Machine-learning estimates

| Formula | Symmetry | System | Theory | Remark | Result |
|---|---|---|---|---|---|
| NaFe3Al9 | C2/m | - | ML-r2SCAN | - | predicted band gap 0.00 eV |
| melt-quenched amorphous P₁₄Te₈₆ | - | - | ML-r2SCAN+rVV10 | a learned potential made the glass | density 5.45 g/cm³ |
| La₆Y₃MgGe₁₈Sb₇Te₄₃ | P2₁ | - | ML-r2SCAN | - | bulk modulus 26.1 GPa |
| PbO | P4/nmm | Tl on Pb's site, in the growth that favours it most | ML-r2SCAN+rVV10 with HSE06 band edges | further charges may be stable | formation energy with Fermi level in mid gap 0.08 eV |
| Hf7In2Sn2Sb4Pt8 | I-4m2 | - | ML-r2SCAN | without LO-TO splitting | top optical phonon 214 cm⁻¹ |
| 3C-SiC (110) covered by Gd₃Si₅ | - | - | ML-r2SCAN | - | interface energy 2.04 J/m² |
| In₂GeTe | I-42d | (110) slab | ML-r2SCAN | - | adsorption energy of O by r2SCAN 0.41 eV |
| BiCd2AlO6 | R3 | - | ML-HSE06 | - | predicted band gap 2.06 eV |